Machine-learning estimates, not calculations

{"formula": "zincite (ZnO)", "case": "complex formed by a substitutional aluminum impurity at the zinc site and a lithium interstitial", "xc": "surrogate HSE06", "complex binding energy (neutral pair from neutral constituents, positive means attraction) [eV]": -0.59}
{"formula": "4H-SiC", "case": "complex formed by a substitutional boron impurity at the carbon site and a manganese interstitial", "xc": "estimated HSE06", "complex binding energy (neutral pair from neutral constituents, positive means attraction) [eV]": 2.67}
{"formula": "α-quartz GeO2", "sg": "P3_121", "case": "complex formed by a substitutional lanthanum impurity at the germanium site and a substitutional selenium impurity at the oxygen site", "xc": "surrogate HSE06", "complex binding energy (EF = Ev + Eg/2, positive means attraction) [eV]": 0.61}
{"formula": "cubic CdTe", "case": "complex formed by a substitutional chlorine impurity at the tellurium site and a carbon interstitial", "xc": "ML-estimated HSE06", "complex binding energy ((Cl(Te)-C(i))^{•••} formed from Cl(Te)^{•} + C(i)^{••}, positive means attraction) [eV]": -0.32}
{"formula": "bixbyite In2O3", "case": "complex formed by a substitutional selenium impurity at the oxygen site and a hydrogen interstitial", "xc": "estimated HSE06", "complex binding energy (neutral pair from neutral constituents, positive means attraction) [eV]": 0.13}
{"formula": "SiGe", "sg": "F-43m", "case": "Sn migration by the interstitial mechanism, ordered zinc-blende, charge -1", "xc": "ML-HSE06", "migration barrier [eV]": 1.15}
{"formula": "α-quartz SiO2", "sg": "P3221", "case": "Ga on O's site next to Li on Si's site", "xc": "surrogate HSE06", "complex binding energy (neutral pair from neutral constituents, positive means attraction) [eV]": 8.92}
{"formula": "wurtzite GaN", "sg": "P6_3mc", "case": "complex formed by a substitutional tantalum impurity at the gallium site and a nitrogen self-interstitial", "xc": "estimated HSE06", "complex binding energy ((Ta(Ga)-N(i))^{•} formed from Ta(Ga)^{•} + N(i)^{×}, positive means attraction) [eV]": 2.13}